These calculated values have been blurred a little, so none is exact.

For reference, the approximate r2SCAN with HSE06 band edges n-type SBH for the interface between NbGa3 and AlN(000-1) (remark: this method failed its lab check) is about 2.1 eV.
Within approximate HSE06 + SOC, the CBO (Cd0.6875Mg0.3125Se relative to CdS0.0625Se0.9375) for a CdSSe (Se fraction 0.9375)/CdMgSe (Cd fraction 0.6875) heterostructure, coherently strained to (001)-oriented ZnTe comes to about 0.68 eV.
For fluorine substituting for oxygen in θ-Al2O3, we find the approximate PBE0 metastable (+1/0) thermodynamic transition level above the valence band edge to be 6.60 eV.
Within the approximate hybrid DFT (HSE06) approximation, the pair binding energy (positive means attraction) for neutral defects for a complex of tantalum substituting for zirconium and a native oxygen interstitial in monoclinic ZrO2 (#14) takes the value about 2.1 eV.
The approximate HSE06 + SOC data give the VBO (Al0.4375Ga0.5625Sb relative to GaAs0.1875Sb0.8125) for an AlGaSb (Al fraction 0.4375)/GaAsSb (Sb fraction 0.8125) heterostructure, coherently strained to (001)-oriented InAs as -0.32 eV.
For the CBO (WSSe relative to HfSe2) for a WSSe/HfSe2 van der Waals heterostructure, the approximate r2SCAN+rVV10 with HSE06 band edges value is about 1.46 eV.
Using approximate hybrid DFT (HSE06), we find that the (+2/+1) thermodynamic transition level above the valence band edge for a complex of oxygen substituting for fluorine and a vacancy on the calcium sublattice in cubic CaF2 (remark: O_F–v_Ca(+1) can rearrange into a lower defect; the host may rearrange around O_F–v_Ca(+1); O_F–v_Ca can rearrange into a lower defect) is 1.2 eV.
Q: What is the approximate DFT (r2SCAN) W_sep (unrelaxed) for the crystalline TiN/amorphous HfSiO4 interface, with 2 interfacial O atoms per nm² (remark: a learned potential made the glass)? A: 1.67 J m-2.
Result for interstitial F at the In0.5Ga0.5As/InP(001) interface (1.43×10¹⁴ cm⁻²), approximate hybrid DFT (HSE06) level, energy of an interstitial at the interface relative to the main interface site: about -0.03 eV.
Evaluating the segregation energy E_seg from the Si0.5Ge0.5 interior for interstitial Na at the Si0.5Ge0.5/Si(001) interface (1.69×10¹⁴ cm⁻²) (remark: the alloy is an ordered stand-in) with approximate hybrid DFT (HSE06) gives 0.02 eV.
The (−1/−3) thermodynamic transition level above the valence band edge obtained with approximate hybrid DFT (HSE06) for a complex of strontium substituting for hafnium and the copper interstitial in monoclinic HfO2 (#14) (remark: the host may rearrange around Sr_Hf–Cu_i(-3)) is 4.77 eV.
Based on approximate PBE0, the acceptor ionization energy (0/−1) for yttrium substituting for aluminum in sapphire (Al2O3) (remark: at or just beyond a band edge in HSE06) is estimated at about 9.26 eV.
The segregation energy relative to bulk silicon for interstitial O at the Si0.75Ge0.25/Si(001) interface (1.69×10¹⁴ cm⁻²) (remark: the alloy is an ordered stand-in; a nearly equal site gives another shift), according to approximate hybrid DFT (HSE06), is 0.0 eV.
Modelling a Mg(OH)2/InSe van der Waals heterostructure with approximate r2SCAN+rVV10 with HSE06 band edges, one finds that the CBO (Mg(OH)2 relative to InSe) is 3.1 eV.
[approximate r2SCAN+rVV10 with HSE06 band edges] The VBO (PbI2 relative to PtS2) for a PtS2/PbI2 van der Waals heterostructure (remark: this method failed a lab check: barrier for holes) is about 0.57 eV.
With the approximate DFT (r2SCAN) functional, the (0 0 1) in-plane migration barrier for V_S-mediated N_S diffusion in bulk 2H-WS2 (#194, singly positive) works out to about 3.72 eV.
Based on approximate hybrid DFT (HSE06), the pair binding energy (positive means attraction) for neutral defects for a complex of oxygen substituting for sulfur and tantalum substituting for molybdenum in molybdenite (MoS2) (#194) is estimated at 0.60 eV.
For Cmcm ZrSi2(010) on Im-3 IrAs3(100) (remark: this method failed a lab check: work of separation), approximate r2SCAN+rVV10 gives the ideal work of separation as about 2.3 J m-2.
